Ba2Cu2MgO2Os2 (space group I4/mmm, #139) by ML-r²SCAN (remark: without LO-TO splitting) → highest phonon wavenumber at q = 0 (without LO–TO splitting) 520 cm⁻¹
CaLa2O4 (space group Pbcn, #60) by ML-r²SCAN0 (remark: without LO-TO splitting) → highest phonon wavenumber at q = 0 (without LO–TO splitting) 584 cm⁻¹
N10Si7Sr (space group Pc, #7) by ML-r²SCAN (remark: without LO-TO splitting) → highest phonon wavenumber at q = 0 (without LO–TO splitting) 1184 cm⁻¹
Ca4GePb2PtS10 (space group P-3m1, #164) by ML-r²SCAN+rVV10 (remark: without LO-TO splitting) → highest phonon wavenumber at q = 0 (without LO–TO splitting) 384 cm⁻¹
YSc2Ag2 (space group Cmcm) by ML-r²SCAN (remark: without LO-TO splitting) → highest phonon wavenumber at q = 0 (without LO–TO splitting) 202 cm⁻¹
Cu12HfPtScZn (space group Pmm2, #25) by ML-r²SCAN (remark: without LO-TO splitting) → highest phonon wavenumber at q = 0 (without LO–TO splitting) 281 cm⁻¹
Be7C2N2 (space group Fd-3m, #227) by ML-r²SCAN (remark: without LO-TO splitting) → highest phonon wavenumber at q = 0 (without LO–TO splitting) 994 cm⁻¹
AgCuO4Y2 (space group I4/mmm, #139) by ML-r²SCAN (remark: without LO-TO splitting) → highest phonon wavenumber at q = 0 (without LO–TO splitting) 642 cm⁻¹
GdLiO12P4 (space group C2/c, #15) by ML-r²SCAN (remark: without LO-TO splitting) → highest phonon wavenumber at q = 0 (without LO–TO splitting) 1324 cm⁻¹
Gd3Al5O12 (space group Ia-3d) by ML-r²SCAN (remark: without LO-TO splitting) → highest phonon wavenumber at q = 0 (without LO–TO splitting) 847 cm⁻¹
NaBiMoO4(SO4) (space group I-4) by ML-r²SCAN0 (remark: without LO-TO splitting) → highest phonon wavenumber at q = 0 (without LO–TO splitting) 1122 cm⁻¹
Mn3O8Zr (space group R-3m, #166) by ML-r²SCAN+U+rVV10 (remark: without LO-TO splitting) → highest phonon wavenumber at q = 0 (without LO–TO splitting) 708 cm⁻¹
AgCs2F6Na (space group Fm-3m, #225) by ML-r²SCAN (remark: without LO-TO splitting) → highest phonon wavenumber at q = 0 (without LO–TO splitting) 451 cm⁻¹
Tl3UO6Br3 (space group R3m) by ML-r²SCAN (remark: without LO-TO splitting) → highest phonon wavenumber at q = 0 (without LO–TO splitting) 829 cm⁻¹
Ca3MoO6 (space group R3, #146) by ML-r²SCAN (remark: without LO-TO splitting) → highest phonon wavenumber at q = 0 (without LO–TO splitting) 762 cm⁻¹
CsInO2 (space group Pbca) by ML-r²SCAN (remark: without LO-TO splitting) → highest phonon wavenumber at q = 0 (without LO–TO splitting) 663 cm⁻¹
CaMg (space group Cmcm, #63) by ML-r²SCAN (remark: without LO-TO splitting) → highest phonon wavenumber at q = 0 (without LO–TO splitting) 231 cm⁻¹
Mn2P5O15 (space group P2/c) by ML-r²SCAN+U (remark: without LO-TO splitting) → highest phonon wavenumber at q = 0 (without LO–TO splitting) 1296 cm⁻¹
DyH3Ni4O22Se5 (space group Pnma, #62) by ML-r²SCAN+U (remark: without LO-TO splitting) → highest phonon wavenumber at q = 0 (without LO–TO splitting) 3221 cm⁻¹
LaO6PbScSr (space group Pbca, #61) by ML-r²SCAN (remark: without LO-TO splitting) → highest phonon wavenumber at q = 0 (without LO–TO splitting) 667 cm⁻¹
InMo4Se8 (space group F-43m) by ML-r²SCAN (remark: without LO-TO splitting) → highest phonon wavenumber at q = 0 (without LO–TO splitting) 322 cm⁻¹
Al11Zn4 (space group P-1, #2) by ML-r²SCAN (remark: without LO-TO splitting) → highest phonon wavenumber at q = 0 (without LO–TO splitting) 337 cm⁻¹
AsB3BiCrSe5 (space group P21/c, #14) by ML-r²SCAN+rVV10 (remark: without LO-TO splitting) → highest phonon wavenumber at q = 0 (without LO–TO splitting) 804 cm⁻¹
GaNbO6Sr2 (space group I4/m, #87) by ML-r²SCAN (remark: without LO-TO splitting) → highest phonon wavenumber at q = 0 (without LO–TO splitting) 835 cm⁻¹